Neural-network predictions (not simulated directly):

crystal & theory & remark & work of adhesion W$_{ad}$ for rigid separation [J m⁻²] \\
\hline
crystalline W$_{3}$TaC$_{4}$ electrode on amorphous Al$_{2}$O$_{3}$ & ML-DFT (r2SCAN) & a learned potential made the glass & 1.25 \\
crystalline IrW electrode on amorphous ZrO$_{2}$ & ML-DFT (r2SCAN) & a learned potential made the glass & 3.13 \\
Sr$_{3}$Fe electrode on amorphous SiO$_{2}$ & ML-DFT (r2SCAN) & a learned potential made the glass & 2.81 \\
Mo$_{3}$V electrode on amorphous ZrO$_{2}$ & ML-DFT (r2SCAN) & a learned potential made the glass & 3.04 \\
Ta$_{3}$Ir electrode on amorphous Al$_{2}$O$_{3}$, interfacial oxygen 7 nm⁻² & ML-DFT (r2SCAN) & a learned potential made the glass & 2.27 \\
crystalline HfAlN$_{2}$ electrode on amorphous HfO$_{2}$ & ML-DFT (r2SCAN) & a learned potential made the glass & 3.33 \\
Ag3Ni on amorphous Al2O3 & ML-DFT (r2SCAN) & a learned potential made the glass & 0.63 \\
crystalline Sc$_{3}$HfN$_{4}$ electrode on amorphous Al$_{2}$O$_{3}$ & ML-DFT (r2SCAN) & a learned potential made the glass & 1.64 \\
largely disordered PtY electrode on amorphous ZrO$_{2}$, interfacial oxygen 7 nm⁻² & ML-DFT (r2SCAN) & a learned potential made the glass & 3.87 \\
Zr$_{3}$Os electrode on amorphous SiO$_{2}$ & ML-DFT (r2SCAN) & a learned potential made the glass & 2.77 \\
largely disordered CaMg electrode on amorphous Al$_{2}$O$_{3}$, interfacial oxygen 4.5 nm⁻² & ML-DFT (r2SCAN) & a learned potential made the glass & 2.76 \\
crystalline Re$_{3}$W electrode on amorphous ZrO$_{2}$, interfacial oxygen 7 nm⁻² & ML-DFT (r2SCAN) & a learned potential made the glass & 2.28 \\
Tc$_{3}$Sc electrode on amorphous HfO$_{2}$ & ML-DFT (r2SCAN) & a learned potential made the glass & 3.57 \\
crystalline W$_{3}$AlN$_{4}$ electrode on amorphous HfO$_{2}$ & ML-DFT (r2SCAN) & a learned potential made the glass & 2.11 \\
crystalline Ru$_{3}$Ti electrode on amorphous HfO$_{2}$ & ML-DFT (r2SCAN) & a learned potential made the glass & 2.91 \\
Rh$_{3}$In electrode on amorphous SiO$_{2}$ & ML-DFT (r2SCAN) & a learned potential made the glass & 0.31 \\